Output of a DFT surrogate for real and hypothetical materials (not simulated directly).

Calculations on the In0.1875Al0.8125As0.3125P0.6875/AlAs0.5625P0.4375 heterojunction, pseudomorphic on GaP0.625Sb0.375(110) with ML-HSE06 with spin–orbit coupling (remark: this method failed a lab check) yield a valence band discontinuity ΔEv (positive if higher in In0.1875Al0.8125As0.3125P0.6875) of -0.02 eV.
Calculations on the In0.125Ga0.875As/Zn0.5625Mg0.4375Se heterojunction, pseudomorphic on AlAs0.3125P0.6875(001) with ML-HSE06 with spin–orbit coupling (remark: this method failed a lab check) yield a valence band discontinuity ΔEv (positive if higher in In0.125Ga0.875As) of 1.36 eV.
With ML-HSE06 with spin–orbit coupling, we obtain for the Al0.25Ga0.75As0.375P0.625/In0.625Ga0.375As0.125P0.875 heterojunction, pseudomorphic on GaAs(001) (remark: this method failed a lab check) a valence band discontinuity ΔEv (positive if higher in Al0.25Ga0.75As0.375P0.625) of 0.00 eV.
Calculations on the In0.125Ga0.875As0.8125P0.1875/In0.125Al0.75Ga0.125P heterojunction, pseudomorphic on GaAs(001) with ML-HSE06 with spin–orbit coupling (remark: this method failed a lab check) yield a valence band discontinuity ΔEv (positive if higher in In0.125Ga0.875As0.8125P0.1875) of 0.74 eV.
With ML-HSE06 with spin–orbit coupling, we obtain for the In0.0625Al0.9375Sb/In0.5625Ga0.4375As0.3125Sb0.6875 heterojunction, pseudomorphic on InP(001) (remark: this method failed a lab check) a valence band discontinuity ΔEv (positive if higher in In0.0625Al0.9375Sb) of -0.30 eV.
Calculations on the Si/In0.0625Al0.9375As0.75P0.25 heterojunction, pseudomorphic on GaAs(001) with ML-HSE06 with spin–orbit coupling (remark: this method failed a lab check) yield a valence band discontinuity ΔEv (positive if higher in Si) of 0.47 eV.
Calculations on the In0.3125Ga0.6875Sb/Al0.0625Ga0.9375Sb heterojunction, pseudomorphic on GaSb(110) with ML-HSE06 with spin–orbit coupling (remark: this method failed a lab check) yield a valence band discontinuity ΔEv (positive if higher in In0.3125Ga0.6875Sb) of 0.16 eV.
Calculations on the Si0.875Ge0.125/Al0.375Ga0.625As heterojunction, pseudomorphic on Ge(110) with ML-HSE06 with spin–orbit coupling (remark: this method failed a lab check) yield a valence band discontinuity ΔEv (positive if higher in Si0.875Ge0.125) of 0.23 eV.
With ML-HSE06 with spin–orbit coupling, we obtain for the In0.75Al0.25P/ZnSe heterojunction, pseudomorphic on ZnS0.875Se0.125(001) (remark: this method failed a lab check) a valence band discontinuity ΔEv (positive if higher in In0.75Al0.25P) of 0.42 eV.
Calculations on the Mg0.1875Cd0.125Zn0.6875O/In0.125Ga0.875N heterojunction, pseudomorphic on ZnO(0001) with ML-HSE06 with spin–orbit coupling (remark: this method failed a lab check) yield a valence band discontinuity ΔEv (positive if higher in Mg0.1875Cd0.125Zn0.6875O) of -0.17 eV.
Calculations on the In0.6875Al0.0625Ga0.25P0.625Sb0.375/GaSb heterojunction, pseudomorphic on InP(110) with ML-HSE06 with spin–orbit coupling (remark: this method failed a lab check) yield a valence band discontinuity ΔEv (positive if higher in In0.6875Al0.0625Ga0.25P0.625Sb0.375) of -0.61 eV.
Calculations on Zn0.1875Mg0.8125Se0.9375Te0.0625/InP on In0.75Ga0.25As0.0625P0.9375(001) with ML-HSE06 with spin–orbit coupling (remark: this method failed a lab check) yield a valence band discontinuity ΔEv (positive if higher in Zn0.1875Mg0.8125Se0.9375Te0.0625) of -0.89 eV.
Calculations on the Si0.28125Ge0.71875/Si0.71875Ge0.28125 heterojunction, pseudomorphic on Si(001) with ML-HSE06 with spin–orbit coupling (remark: this method failed a lab check) yield a valence band discontinuity ΔEv (positive if higher in Si0.28125Ge0.71875) of 0.46 eV.
With ML-HSE06 with spin–orbit coupling, we obtain for Si0.46875Ge0.53125/Si0.9375Sn0.0625 on Si(001) (remark: this method failed a lab check) a valence band discontinuity ΔEv (positive if higher in Si0.46875Ge0.53125) of 0.29 eV.
With ML-HSE06 with spin–orbit coupling, we obtain for the In0.5625Al0.4375As0.875Sb0.125/GaAs0.5625Sb0.4375 heterojunction, pseudomorphic on InP(001) (remark: this method failed a lab check) a valence band discontinuity ΔEv (positive if higher in In0.5625Al0.4375As0.875Sb0.125) of -0.39 eV.
Calculations on the InAs0.9375P0.0625/In0.3125Ga0.6875As heterojunction, pseudomorphic on GaAs0.25Sb0.75(001) with ML-HSE06 with spin–orbit coupling (remark: this method failed a lab check) yield a valence band discontinuity ΔEv (positive if higher in InAs0.9375P0.0625) of -0.12 eV.